Read every value below as a machine-learned estimate of what the stated method would give, not as a calculation or measurement. Some random noise has been added.

Question: For the nearest-neighbour pair of a single Fe interstitial and the C interstitial in SiGe, what is the binding energy (energy released when two neutral defects form a neutral pair) in estimated HSE06? Answer: 1.7 eV.
At the estimated HSE06 level, the binding energy (energy released when two neutral defects form a neutral pair) for substitutional Zr on the Ge site directly beside the Nb interstitial in Ge is 1.85 eV.
We report the estimated HSE06 association energy (energy released on pairing, with all species neutral) for SiGe, ordered as zinc blende (the real alloy is random) containing an extra Pt atom between lattice sites and a single C interstitial as nearest neighbours as 1.18 eV.
As for the 1NN complex of Bi substituting for Si with interstitial Zr in SiGe (F-43m), the binding energy (cost of moving the two defects far apart, all species neutral) with estimated HSE06 comes out at about 0.45 eV.
Modelling a monovacancy with three Zn substituted in its first shell in Si (Fd-3m) after capturing the Mo interstitial with estimated HSE06, one finds that the trapping energy (energy released when the neutral cluster binds one more neutral interstitial) is 2.56 eV.
According to estimated HSE06, the pair binding energy for the nearest-neighbour pair of the Co_i defect and one Hf atom in an interstitial position in Ge (remark: all defects neutral) equals 1.76 eV.
The entry for SiGe (F-43m) containing H at a site normally held by Ge and Ag at a site normally held by Ge as nearest neighbours records the estimated HSE06 pair dissociation energy (energy needed to split the neutral pair into isolated neutral defects) as about 1.7 eV.
Question: For a pair of adjacent defects in SiGe (F-43m) comprising one Sc atom in place of a host Ge atom and Cd at a site normally held by Ge, what is the pair binding energy (neutral charge states, negative if unbound) in estimated HSE06? Answer: 0.8 eV.
Estimated HSE06 total association energy (energy released when the vacancy and all dopants come together, all species neutral) for the SbS3V complex in Si: 9.4 eV.
Evaluating the sequential binding energy (energy with which the preformed neutral cluster holds one further neutral interstitial) for a complex of one vacancy and two Se on adjoining lattice sites in Si (Fd-3m) with interstitial H attached with estimated HSE06 gives about 2.4 eV.
Going by estimated HSE06, the neutral-pair binding energy for a pair of adjacent defects in SiGe, ordered as zinc blende (the real alloy is random) comprising Bi on the Si sublattice and a single C interstitial should be about 0.52 eV.
The neutral-pair binding energy that estimated HSE06 assigns to silicon with Ru substituting for Si sitting right next to Zn on a host lattice site is 0.9 eV.
What does estimated HSE06 give for the neutral complex binding energy of the first-neighbour pair formed by an interstitial Pd atom and Zr on the Si sublattice in Si? 1.7 eV.
